Neural-network predictions for known or invented materials (not first-principles results)

Calculations on the (0001) facet of ScSe3Sn (R-3, rhombohedral) with ML-r2SCAN+rVV10 yield a predicted surface gap of 0.43 eV.
Calculations on the (11-1) facet of FeGeLi2Se4 (C2, monoclinic) with ML-r2SCAN meta-GGA yield a predicted surface gap of 0.74 eV.